Estimates, from a fitted model

For each compound: ML-estimated energy gap [electron-volts]; ML-estimated static dielectric constant; ML-estimated enthalpy of formation [eV/atom]
NiAg$_2$SnS$_4$ | 1.24 11.9 -0.36
monoclinic Ce$_{0.9}$Ta$_3$Sb$_{0.1}$O$_9$ (C2/m) | 2.98 46.2 -3.25
K$_2$PtO$_3$ | 1.39 8.2 -1.26
Pr$_4$NiCl$_2$O$_{12}$ | 3.22 12.3 -2.22
LiScTe$_2$ | 1.16 21.6 -1.36
CsYZnO3 | 4.45 13.4 -2.64
LiV$_{0.3}$Ta$_{2.7}$O$_8$ | 3.80 30.7 -2.95
Hf$_{0.1}$Ge$_{0.9}$Se$_2$ | 1.88 10.8 -0.43